Surrogate-model predictions for real and hypothetical materials (not first-principles results).

ML-HSEsol predicts that Br4 Mn1 Se4 Zn5 in P-42m, tetragonal has a predicted lowest direct bandgap of 2.93 eV.
ML-r2SCAN+rVV10 gives C12H9Cl2O4P in Pc, monoclinic a predicted lowest direct bandgap of 3.66 eV.
ML-r2SCAN meta-GGA predicts that N2 Ra1 Sn1 in Cmce, orthorhombic has a predicted lowest direct bandgap of 1.55 eV.
ML-HSE06 hybrid DFT gives CdB2S4 in P21/c a predicted lowest direct bandgap of 3.58 eV.
ML-HSE06 hybrid DFT gives Bi1 O3 Rb1 in C2/m, monoclinic a predicted lowest direct bandgap of 2.67 eV.
ML-HSE06 hybrid DFT gives Ba2CeAg5Se6 in Cm a predicted lowest direct bandgap of 2.17 eV.
ML-r2SCAN+rVV10 predicts that barium selenite (BaSeO3) in Pmma, orthorhombic has a predicted lowest direct bandgap of 4.27 eV.
ML-r2SCAN meta-GGA gives potassium metaantimonate (KSbO3) in Pbcm, orthorhombic a predicted lowest direct bandgap of 2.80 eV.
ML-r2SCAN+U gives Co1 Fe2 Ge6 O24 V3 in P1, triclinic a predicted lowest direct bandgap of 1.82 eV.
ML-r2SCAN meta-GGA predicts that Mg1 Sb4 Sr1 Th2 in Cmmm, orthorhombic has a predicted lowest direct bandgap of 0.43 eV.
ML-r2SCAN+rVV10 gives Ba3 Sb4 Sc2 in C2/m, monoclinic a predicted lowest direct bandgap of 0.39 eV.
ML-r2SCAN meta-GGA gives PrGdLu2O6 in Pca21 (remark: 4f levels left out) a predicted lowest direct bandgap of 4.54 eV.